Estimates for ideal, clean interfaces

surrogate r2SCAN+rVV10 predicts that I-4 Ni3P(100) on F-43m ZnTe(100) (remark: this method failed a lab check: work of separation) has a separation work of 1.4 J m-2.
surrogate r2SCAN+rVV10 predicts that fcc Rh(100) on top of rhombohedral LaCuO₃(011̄2) has a separation work of 4 J m-2.
surrogate r2SCAN+rVV10 predicts that the Pb(111)–Y-ended aluminium diboride-structured YB₂(112̄1) interface (remark: this method has passed no lab check, and failed one on pairs that react) has an ideal work of separation (W_sep) of 1.5 J m-2.
surrogate r2SCAN+rVV10 gives the Be(0001)–rock salt-structured TiN(110) interface (remark: this method has passed no lab check, and failed one on pairs that react) an ideal work of separation (W_sep) of 2.9 J m-2.